The following values are all machine-learning estimates of the named functional's results, rather than calculations or measurements. Some random noise has been added.

Note that the estimated DFT (r2SCAN) relaxed adhesion energy (work per area to split the interface, minimized over which surface keeps the impurity) for the Zr(0001)/TiSi(110) stack with 4.7 Zr atoms per square nanometre between the layers (remark: not checked against measurements) is about 3.27 J/m^2.
As for the complex formed by a substitutional carbon dopant and a substitutional silver dopant in α-germanium, the binding energy (positive if they attract) (between neutral defects) with estimated hybrid DFT (HSE06) comes out at 0.48 eV.
The estimated r²SCAN+rVV10 result for the relaxed work of separation (cost per unit area of detaching the film, with the impurity on the more favourable face) of the Co(0001)/ScPO4(100) interface after the addition of 6.6 atoms/nm² of O (remark: this method failed a lab check: a work of adhesion's change between two substrates) is 0.5 J/m^2.
For a single S interstitial at the interface of ZrSi on Ge(111) (remark: an idealized interface), the estimated DFT (r2SCAN) segregation energy (best interface site versus semiconductor bulk, negative values favour pile-up) is about -2.83 eV.
For an interface holding H at 1.14 monolayer coverage between Ag(111) and B-ended TiB2(0001) (remark: this method has passed no lab check, and failed one on pairs that react), the work of separation expected from estimated r²SCAN+rVV10 is 0.6 J/m^2.
We consider a complex of a titanium substitutional on lanthanum and a silicon substitutional on oxygen in rhombohedral LaAlO3 (R-3c), for which the estimated hybrid DFT (HSE06) binding energy (positive if they attract) (between neutral defects) is 6.1 eV.
With estimated DFT (r2SCAN), the separation energy per unit area (after relaxation, impurity kept on the side that minimizes the energy) for an overlayer of Cr(110) on tetragonal zirconia-structured HfO2(101) with 1/4 ML of O at the buried interface (remark: not checked against measurements) is 1.57 J/m^2.
